# Surrogate-model predictions for possibly hypothetical materials

Task: estimate the ML-r2SCAN+rVV10 result for La7Eu14Ag29Sb4Pd21Au (space group #139).
Answer: bare intraband plasma frequency ħω_p 2.51 eV

Task: estimate the ML-r2SCAN result for Ba2Ca2Ga3 (space group #12).
Answer: bare intraband plasma frequency ħω_p 2.58 eV

Task: estimate the ML-r2SCAN result for Mg2AgInAl (space group P21/m).
Answer: bare intraband plasma frequency ħω_p 5.74 eV

Q: What does ML-r2SCAN give for La4CoCr (space group #216)?
A: The bare intraband plasma frequency ħω_p is 1.87 eV.

Q: What does ML-r2SCAN give for Ho2ScOs7B2 (space group R3m)?
A: The bare intraband plasma frequency ħω_p is 2.69 eV.

Task: estimate the ML-r2SCAN result for Sr20Ge11 (space group #160).
Answer: bare intraband plasma frequency ħω_p 0.93 eV

Q: What does ML-r2SCAN give for VCo4Pt (space group #191)?
A: The bare intraband plasma frequency ħω_p is 4.53 eV.

Task: estimate the ML-r2SCAN result for Ca2MnCu4Ge3 (space group #115).
Answer: bare intraband plasma frequency ħω_p 3.73 eV

Q: What does ML-r2SCAN give for GaFe3Ru3Rh (space group #62)?
A: The bare intraband plasma frequency ħω_p is 2.96 eV.

Task: estimate the ML-r2SCAN result for Ta3CAs (space group #63).
Answer: bare intraband plasma frequency ħω_p 4.36 eV

Q: What does ML-r2SCAN give for Ti4C2SnS (space group #187)?
A: The bare intraband plasma frequency ħω_p is 3.52 eV.

Task: estimate the ML-r2SCAN result for LaCuAgSi2 (space group I-4m2).
Answer: bare intraband plasma frequency ħω_p 4.62 eV